Learned estimates of DFT results for possibly hypothetical materials (not first-principles results).

Calculations on Im-3m Mo(110) on P-3m1 Nd2O2S(0001) with ML-r²SCAN+rVV10 (remark: this method failed a lab check) yield a work per unit area to separate the interface into two free surfaces of 1.7 J m⁻².
With ML-r²SCAN and r²SCAN+rVV10, we obtain for Na4WSe4S [Pna21] an ε(0) of 8.
With ML-r²SCAN+rVV10, we obtain for the RuAl(110)–PdSi(011) (MnP structure) interface (remark: this method failed a lab check) a reversible work per unit area to separate the interface into two free surfaces of 3.4 J m⁻².
Calculations on the junction between ZnSe and GaAsSb (12.5% Sb), strained to Ge (001) with ML-HSE06 + spin-orbit coupling (remark: this method failed a lab check) yield a valence band offset (first layer relative to the second layer) of -1.1 eV.
Calculations on glassy Ta0.49Si0.33Mg0.11La0.07O2.1 with ML-DFT (r2SCAN) (remark: a learned potential made the glass) yield a predicted energy gap including band tails of 3.8 eV.
Calculations on a neutral Ti vacancy in Sr3Ti2La6O16 [P-1] (Ti-rich) with ML-DFT (r2SCAN) yield a formation enthalpy of 13.9 eV.
With ML-DFT (r2SCAN), we obtain for AgMg3N4O12 [No. 5] an effective mass of electrons of 16 m₀.
With ML-hybrid DFT (HSE06), we obtain for interstitial N in C14H15N3 [P-1] (remark: further charges may be stable) an ε(0/1-) − Ev of 2.4 eV.
Calculations on glassy silicon lanthanum calcium oxynitride (La/(Si+La+Ca) = 0.2, Ca/(Si+La+Ca) = 0.09, N/(N+O) = 0.46) with ML-r²SCAN+rVV10 (remark: a learned potential made the glass) yield a Young modulus of 116 GPa.
Calculations on SnCsSbTe3 [No. 11] with ML-r²SCAN+rVV10 yield a shear modulus μ of 11 GPa.
Calculations on La3Se4/diamond(110) with ML-r²SCAN with HSE06 band edges (remark: this method failed a lab check) yield a ΦBn of 3.8 eV.
With ML-HSE06 + spin-orbit coupling, we obtain for the junction between Zn0.5625Mg0.4375S0.3125Se0.6875 and AlPSb (37.5% Sb), strained to AlP0.6875Sb0.3125 (110) (remark: this method failed a lab check) a valence band offset (first layer relative to the second layer) of -1.5 eV.